These calculated values have been blurred a little, so none is exact

monoclinic HfO2 [P21/c], substitutional Y on the Hf sublattice beside C on the O site by approximate HSE06 => complex binding energy for total charge 0 0.25 eV
diamond cubic Si [Fd-3m], one Ni atom in an interstitial position adjacent to a single As atom replacing Si by approximate HSE06 (remark: As_Si–Ni_i(0) is lower with its parts further apart) => binding energy of the neutral pair -0.12 eV
HfZrO4 [Pc], Ta on Hf's site next to a vacancy of Hf, an ordered alloy by approximate HSE06 (remark: the host may rearrange around Ta_Hf–v_Hf(0); v_Hf(0) can rearrange into a lower defect; the host may rearrange around v_Hf(0); v_Hf can rearrange into a lower defect) => binding energy (positive if they attract) (between neutral defects) 3.95 eV
4H-SiC [P63mc], S on C's site next to Ti on Si's site by approximate HSE06 => association energy for S_C(+2) + Ti_Si(0) → S_C–Ti_Si(+2) 0.8 eV